A machine-learned model estimated all of the following values to approximate the stated functional; they are not calculations or measurements. Some random noise has been added.

Going by surrogate HSE06, the binding energy (positive if they attract) (between neutral defects) for a N_{i}-Nb_{W} pair in 2H-tungsten diselenide should be 0.5 eV.
The surrogate HSE06 prediction for the defect-defect binding energy of beryllium occupying one Mo site and the As_Se substitutional defect side by side in ML MoSe2 (remark: all defects neutral) is about 0.7 eV.
For one boron atom in an interstitial position bound to the N2V cluster in diamond cubic Si (remark: all defects neutral), the incremental interstitial binding energy at the surrogate HSE06 level of theory is about 3.2 eV.
The surrogate r²SCAN functional places the segregation energy per dopant atom for the Ca/SiGe(110) interface with an interstitial vanadium atom (remark: an idealized interface) at -0.9 eV.
As for a single copper interstitial at the Zn/Si(001) interface (remark: an idealized interface), the best-site segregation energy with surrogate r²SCAN comes out at -1.5 eV.
The surrogate HSE06 binding energy (neutral pair from neutral constituents, positive = bound) for a Ru interstitial defect next to a substitutional Ti impurity at the Sn site in cassiterite (tin dioxide) is 1.61 eV.
The value we adopt for the surrogate r²SCAN work of separation of an interface holding phosphorus at 8.1 atoms per nm² between Bi(0001) and B-ended W2B(001) (CuAl2 type) (remark: not checked against measurements) is 0.09 J/m2.
Based on surrogate r²SCAN+rVV10, the separation energy per unit area (after relaxation, impurity kept on the side that minimizes the energy) for NiAl(110) deposited over an amount of chromium equivalent to 0.44 ML on B-ended YB2(0001) (aluminium diboride type) (remark: this method has passed no lab check, and failed one on pairs that react) is estimated at about 3.0 J/m2.
If surrogate HSE06 is used for the titanium–boron complex (Ti$_\text{i}$–B$_\text{i}$) in sinoite (disilicon dinitride oxide), the resulting E$_{bind}$ (neutral defects, positive means attraction) is about 2.9 eV.
